Surrogate-model predictions

ML-predicted HSE predicts that the C–Sn complex (CO–SnGe) in rutile GeO$_2$ (remark: shallow levels aren't counted) has a charge-state transition level (4+/2+) referenced to the VBM of 1.41 eV.
estimated HSE gives the B–Be complex ($\mathrm{B_{Ga}}$–$\mathrm{Be_{i}}$) in beta-Ga$_2$O$_3$ (C2/m, #12) (remark: shallow levels aren't counted) a charge-state transition level (2+/0) referenced to the VBM of 3.98 eV.
ML-predicted HSE gives the Sb–Na complex ($\mathrm{Sb_{Si}}$–$\mathrm{Na_{i}}$) in diamond cubic Si (Fd$\bar{3}$m, #227) a binding energy of the complex ($\mathrm{Sb_{Si}}^{1+}$ + $\mathrm{Na_{i}}^{1+}$ -> ($\mathrm{Sb_{Si}}$-$\mathrm{Na_{i}}$)$^{2+}$, energy released on pairing) of -0.39 eV.
ML-HSE predicts that the Ag–vacancy complex (AgZn–VSe) in zincblende SeZn (F$\bar{4}$3m, #216) has a binding energy of the complex ($\mathrm{Ag_{Zn}}^{1-}$ + $\mathrm{Vac_{Se}}^{2+}$ -> ($\mathrm{Ag_{Zn}}$-$\mathrm{Vac_{Se}}$)$^{1+}$, energy released on pairing) of 1.19 eV.
ML-HSE predicts that the Be–In complex (BeHf–InHf) in m-HfO$_2$ (remark: shallow levels aren't counted) has a charge-state transition level (1-/3-) referenced to the VBM of 1.88 eV.
estimated r²SCAN gives Co diffusing interstitially in cuprite Cu$_2$O (+3 charge state) a migration barrier of 0.69 eV.
ML-predicted HSE gives Sc on Si's site next to interstitial O in alpha-quartz SiO2 (P3221) (remark: shallow levels aren't counted) a charge-state transition level (1+/0) referenced to the VBM of 1.19 eV.
ML-predicted r²SCAN predicts that the Cl–vacancy pair moving on the O sublattice in bixbyite In$_2$O$_3$ (+1 charge state) has a migration barrier of 2.69 eV.
surrogate HSE predicts that the P–Pt complex (PC–PtSi) in 4H-CSi (P6$_3$mc, #186) has a binding energy of the complex ($\mathrm{P_{C}}^{1+}$ + $\mathrm{Pt_{Si}}^{1-}$ -> ($\mathrm{P_{C}}$-$\mathrm{Pt_{Si}}$)$^{0}$, energy released on pairing) of 1.04 eV.
ML-HSE gives the O–Li complex ($\mathrm{O_{As}}$–$\mathrm{Li_{i}}$) in zincblende AsGa a binding energy of the complex ($\mathrm{O_{As}}^{1-}$ + $\mathrm{Li_{i}}^{1+}$ -> ($\mathrm{O_{As}}$-$\mathrm{Li_{i}}$)$^{0}$, energy released on pairing) of 0.89 eV.
surrogate r²SCAN gives Co migration by the interstitial mechanism in ZnO (P63mc) (wurtzite, charge +1) a migration barrier of 0.77 eV.
ML-estimated HSE predicts that the La–Ti complex (LaMo–TiMo) in molybdenite (MoS$_2$) (P6$_3$/mmc, #194) has a binding energy of the complex (neutral defects, energy released on pairing) of 0.89 eV.
ML-HSE predicts that the Mg–N complex (MgGe–NGe) in diamond-cubic Ge (Fd$\bar{3}$m, #227) has a binding energy of the complex ($\mathrm{Mg_{Ge}}^{2-}$ + $\mathrm{N_{Ge}}^{1+}$ -> ($\mathrm{Mg_{Ge}}$-$\mathrm{N_{Ge}}$)$^{1-}$, energy released on pairing) of 1.89 eV.
ML-predicted HSE gives the P–F complex ($\mathrm{P_{Y}}$–$\mathrm{F_{i}}$) in bixbyite O$_3$Y$_2$ a binding energy of the complex ($\mathrm{P_{Y}}^{0}$ + $\mathrm{F_{i}}^{1-}$ -> ($\mathrm{P_{Y}}$-$\mathrm{F_{i}}$)$^{1-}$, energy released on pairing) of 0.53 eV.
ML-HSE predicts that As on O's site next to Mn on Sc's site in cubic Sc2O3 (Ia-3) (remark: shallow levels aren't counted) has a charge-state transition level (2-/3-) referenced to the VBM of 5.1 eV.
ML-predicted HSE gives Sn on Al's site next to Y on Al's site in wurtzite AlN (P63mc) a binding energy of the complex ($\mathrm{Sn_{Al}}^{1+}$ + $\mathrm{Y_{Al}}^{0}$ -> ($\mathrm{Sn_{Al}}$-$\mathrm{Y_{Al}}$)$^{1+}$, energy released on pairing) of -0.02 eV.